This document contains no calculations or measurements, only machine-learned estimates of what each named method would give. Some random noise has been added.

The dopant segregation energy (positive if the dopant prefers the semiconductor interior to every interface site) for V3Pt on Si(111) with one B atom in an interstitial position at the interface (remark: an idealized interface), according to ML-r2SCAN, is -3.35 eV.
Estimated interstitial trapping energy for the vacancy-dopant cluster Be2V in Ge (Fd-3m) after capturing Li at an interstitial site (remark: all defects neutral) (ML-HSE06): 1.72 eV.
[ML-r2SCAN] The dopant segregation energy (best interface site relative to the semiconductor interior, negative if the interface is preferred) for an interstitial Au atom sitting between the amorphous Al2Hf2O7 film and the Si(001) surface (remark: an idealized interface; a learned potential made the glass) is -1.00 eV.
The ML-HSE06 data give the neutral complex binding energy for the 1NN complex of Cr on the Si sublattice with F on the O sublattice in Si2N2O as about 4.45 eV.
For the S interstitial at the plane of contact between Ni2Si (Co2Si type) and Ge(111) (remark: an idealized interface), the segregation energy (best interface site versus semiconductor bulk, negative values favour pile-up) at the ML-r2SCAN level of theory is -2.6 eV.
With the ML-r2SCAN functional, the best-site segregation energy (interface minus semiconductor interior) for an interstitial Cr atom in the interfacial region of Hf5Si3 (Mn5Si3 type)/SiGe(110) (remark: an idealized interface) works out to -1.84 eV.
The ML-r2SCAN result for the minimum segregation energy (interface minus semiconductor interior, at the most favourable site) of an interstitial Cu atom at the interface of SiGe(001) with an overlayer of ScPt (remark: an idealized interface) is -1.8 eV.
